A fitted model's guesses for materials that may not exist.

Calculations on Sc₆SbAs₃P₂ [#12] with ML-DFT (r2SCAN) yield an energy of formation of -1.53 eV per atom.

Calculations on Ge/Si0.78125Ge0.21875 on Ge(001) with ML-HSE06 + SOC (remark: this method failed a lab check) yield an electron barrier from the first layer into the second of -0.61 eV.